Surrogate-model predictions

formula; functional; remark; W_sep [J/m2]
F-43m TiCoSb(110) on P63/mmc InGaO3(11-20); ML-r2SCAN+rVV10; -; 2.3
PdCoO2(01-15) (R-3m) with a PaAs(100) (Fm-3m) overlayer; ML-r2SCAN+rVV10; -; 3.3
Au(111) (Fm-3m) with a SrRuO3(100) (Pnma) overlayer; ML-r2SCAN+rVV10; -; 1.1
Cu2MgSiSe4(010) (Pmn21) with a Cu2HgSiSe4(010) (Pmn21) overlayer; ML-r2SCAN+rVV10; -; 0.7
Mo5Si3(101) (I4/mcm) with a NbB2(0001) (P6/mmm) overlayer; ML-r2SCAN+rVV10; -; 4.9
La2O2Te(101) (I4/mmm) with an YSi(001) (Cmcm) overlayer; ML-r2SCAN+rVV10; this method failed a lab check: work of separation; 1
Zn2SnO4(001) (Imma) [spinel (100)] with a CuSe2(101) (Pnnm) overlayer; ML-r2SCAN+rVV10; this method failed a lab check: work of separation; 0.8
Mg(0001) (P63/mmc) with a PtCoO2(01-12) (R-3m) overlayer; ML-r2SCAN+rVV10; -; 2.6
Sc(0001) on Si-ended W5Si3(110) (W5Si3 structure); ML-r2SCAN+rVV10; this method has passed no lab check, and failed one on pairs that react; 3.6
Li(110) on YTaO4(010); ML-r2SCAN+rVV10; this method failed a lab check: a work of adhesion's change between two substrates; 1.2
PbZrO3(100) (Pbam) with an AlInP2(100) (P-4m2) [zincblende (110)] overlayer; ML-r2SCAN+rVV10; -; 1.1
Sn(100) on CeO2(110); ML-r2SCAN+rVV10; this method failed a lab check: a work of adhesion's change between two substrates; 1
VP(10-10) (P63/mmc) with an IrO2(110) (P42/mnm) overlayer; ML-r2SCAN+rVV10; -; 3.1
BaO(100) (Fm-3m) with a Ba2MgWO6(110) (Fm-3m) overlayer; ML-r2SCAN+rVV10; -; 0.5
Ti(0001) on MgF2(100); ML-r2SCAN+rVV10; this method failed a lab check: a work of adhesion's change between two substrates; 1
AlP(111)A (F-43m) with a Pt(111) (Fm-3m) overlayer; ML-r2SCAN+rVV10; this method failed a lab check: work of separation; 3.3